Output of a DFT surrogate

Calculations on NaMn2S2O7 [Pnnm] (at 300 K) with ML-r2SCAN+U yield a median free path (heat carriers) of 8.0 nm.
Calculations on As2Ca2Mg2O [C2/m, no. 12] (at 300 K) with ML-r²SCAN yield a median free path (heat carriers) of 19.3 nm.
Calculations on H9InLiNa2Pr [P1, no. 1] (at 300 K) with ML-r²SCAN yield a median free path (heat carriers) of 22.3 nm.
Calculations on La2O6P2 [P2_1/c, no. 14] (at 300 K) with ML-r²SCAN yield a median free path (heat carriers) of 34.1 nm.
Calculations on BiCa2O6Sb [P2_1/c, no. 14] (at 300 K) with ML-r²SCAN yield a median free path (heat carriers) of 15.8 nm.
Calculations on Ho2O4SSi [Pbcm, no. 57] (at 300 K) with ML-r²SCAN yield a median free path (heat carriers) of 23.4 nm.
Calculations on manganese gallium sulfide [I-42m, no. 121] (at 300 K) with ML-r2SCAN+rVV10 yield a median free path (heat carriers) of 108 nm.
Calculations on O2Y [C2/m, no. 12] (at 300 K) with ML-r²SCAN yield a median free path (heat carriers) of 42 nm.
Calculations on Li7VN4 [P42/nmc] (at 300 K) with ML-r²SCAN yield a median free path (heat carriers) of 16.0 nm.
With ML-r2SCAN+U, we obtain for ClNi2O4P [P2_1/m, no. 11] (at 300 K) a median free path (heat carriers) of 20.1 nm.
With ML-r²SCAN, we obtain for Yb2Zn(SO4)2(TeO3)2 [P-1] (at 300 K) a median free path (heat carriers) of 18.2 nm.
Calculations on CaO20Sr5TiW3Y2 [C222, no. 21] (at 300 K) with ML-r2SCAN+U yield a median free path (heat carriers) of 11.8 nm.
With ML-r²SCAN, we obtain for gallium bromide [P4/nmm, no. 129] (at 300 K) a median free path (heat carriers) of 7.0 nm.
Calculations on AlCr2Cu3O12Sc3 [P4_122, no. 91] (at 300 K) with ML-r2SCAN+U yield a median free path (heat carriers) of 101 nm.
Calculations on K2NaPaTe4 [I-4m2] (at 300 K) with ML-r²SCAN yield a median free path (heat carriers) of 9.9 nm.
With ML-r2SCAN+rVV10, we obtain for SSc2Se2 [C2/m, no. 12] (at 300 K) a median free path (heat carriers) of 37 nm.